Rough figures, taken from calculations and perturbed at random.

Within the approximate r2SCAN approximation, the 2D migration barrier in the (0 0 1) plane for Ca migration by the interstitial mechanism in InGaAs2 (P-4m2, ordered zinc-blende, charge +2) takes the value about 1.35 eV.
Q: What is the approximate HSE06 metastable (0/−1) charge transition level below the CBM for the (Be<sub>Ga</sub> + Be<sub>Ga</sub>) complex in wurtzite gallium(III) nitride (P6<sub>3</sub>mc)? A: about 2.13 eV.
Note that the approximate r2SCAN+rVV10 with HSE06 band edges CBO (MoSi<sub>2</sub>N<sub>4</sub> − MgAl<sub>2</sub>Se<sub>4</sub>) for MoSi2N4 on MgAl2Se4 is -0.1 eV.
For the complex binding energy (neutral defects, positive if bound) for Si on Ga's site next to Ti on Ga's site in β-Ga2O3 (C2/m), the approximate HSE06 value is 0.14 eV.
In approximate HSE06, the metastable (−1/−2) charge transition level above the VBM associated with the (Y<sub>Zr</sub> + H<sub>i</sub>) complex in baddeleyite (zirconium oxide) is about 3.3 eV.
